Machine-learning estimates, not calculations

crystal	theory	remark	work of separation [J/m²]
Pm-3m SrMg(110) on Pnma Nb2C(100)	surrogate r2SCAN+rVV10	-	2.2
NiAl(110) on BaO-ended BaTiO3(001) (cubic perovskite structure)	surrogate r2SCAN+rVV10	this method failed a lab check: a work of adhesion's change between two substrates	0.75
Pt3Te4(0001) on a Cs2TeCl6(110) substrate	surrogate r2SCAN+rVV10	this method failed a lab check: work of separation	0.18
TaP(101) on a FeSe2(101) substrate	surrogate r2SCAN+rVV10	this method failed a lab check: work of separation	1.52
SiS2(010) on a LiCoO2(10-14) substrate	surrogate r2SCAN+rVV10	-	0.41
R-3m GeSb2Te4(0001) on P63/mmc MoTe2(0001)	surrogate r2SCAN+rVV10	-	0.27
ScB12(100) on a Sr2Sn(100) substrate	surrogate r2SCAN+rVV10	this method failed a lab check: work of separation	1.73
R-3m Bi(01-12) on I41/amd YPO4(110)	surrogate r2SCAN+rVV10	this method failed a lab check: work of separation	0.29
Cr3C(010) on a Pt2Si3(0001) substrate	surrogate r2SCAN+rVV10	-	4.82
P-3m1 ZrSe2(0001) on Pmn21 Ag3PS4(010)	surrogate r2SCAN+rVV10	-	0.3
Rb2O(111) on a rhombohedral MoS2(0001) substrate	surrogate r2SCAN+rVV10	-	0.41
WC(10-10) on a Ni3Se2(01-12) substrate	surrogate r2SCAN+rVV10	-	1.68
Pm-3m TiIr3(110) on P4/nmm ZrS(001)	surrogate r2SCAN+rVV10	-	2.57
Pm-3n Nb3Au(100) on I41/a CaWO4(001)	surrogate r2SCAN+rVV10	this method failed a lab check: work of separation	1.78
CuZn(110)/Ti-terminated Mn5Si3-type Ti5Si3(10−11) interface	surrogate r2SCAN+rVV10	this method has passed no lab check, and failed one on pairs that react	3.08
Mo3Si(111) on a CdBr2(0001) substrate	surrogate r2SCAN+rVV10	this method failed a lab check: work of separation	0.93